Estimated by a model fitted to DFT

* LaCuOS(001) (P4/nmm) grown on BeTe(100) (F4̄3m): surrogate r2SCAN+rVV10 interfacial work of separation 1.63 J/m²
* BaPd(010) (Cmcm) grown on NbN(100) (Fm3̄m): surrogate r2SCAN+rVV10 interfacial work of separation 0.92 J/m²
* Cr(110)/W₅Si₃(101) (W5Si3 structure): surrogate r2SCAN+rVV10 (remark: this method has passed no lab check, and failed one on pairs that react) interfacial work of separation 3.96 J/m²
* ScAl₃(110) (Pm3̄m) grown on NiO(100) (Fm3̄m): surrogate r2SCAN+rVV10 (remark: this method failed a lab check: work of separation) interfacial work of separation 1.53 J/m²
* I4/mcm V5Si3(110) on Fm-3m LaTe(100): surrogate r2SCAN+rVV10 interfacial work of separation 1.9 J/m²
* P6/mmm TaB2(0001) on C2/m TaSb2(10-1): surrogate r2SCAN+rVV10 interfacial work of separation 2.7 J/m²
* P63/mcm Hf5Ge3(10-11) on P-4m2 InGaP2(112) [zincblende (110)]: surrogate r2SCAN+rVV10 (remark: this method failed a lab check: work of separation) interfacial work of separation 2.2 J/m²
* NbSe₂(0001) (P6₃/mmc) grown on TiAlN₂(001) (P4/mmm) [rock salt (100)]: surrogate r2SCAN+rVV10 interfacial work of separation 1.96 J/m²